Estimates for ideal, clean interfaces

{"formula": "CuAu(110) covered by Mg(10-10)", "xc": "surrogate r2SCAN+rVV10", "work of separation [J/m²]": 2.56}
{"formula": "Cu2ZnGeSe4(001) covered by YSe(100)", "xc": "surrogate r2SCAN+rVV10", "remark": "this method failed a lab check: work of separation", "work of separation [J/m²]": 1.02}
{"formula": "Ir(111)/B-terminated aluminium diboride-type ScB2(0001)", "xc": "surrogate r2SCAN+rVV10", "remark": "this method has passed no lab check, and failed one on pairs that react", "work of separation [J/m²]": 5.22}
{"formula": "Ag3Sn(001) covered by Y2BiO2(001)", "xc": "surrogate r2SCAN+rVV10", "work of separation [J/m²]": 2.26}